Machine-learning estimates, not calculations

Pt$_2$Ge$_3$(100) (Pnma)/CoAl(111) (Pm$\bar{3}$m) was studied in ML-r2SCAN+rVV10, where its W$_{sep}$ equals 4.23 J/m^2.

Ag$_2$O(100) (Pn$\bar{3}$m)/SrTe(100) (Fm$\bar{3}$m) was studied in ML-r2SCAN+rVV10, where its W$_{sep}$ equals 1.67 J/m^2.